{"compound": "Y2TeS2", "space_group": "Immm", "method": "ML-r2SCAN meta-GGA", "remark": "without LO-TO splitting", "top optical phonon [cm⁻¹]": 301}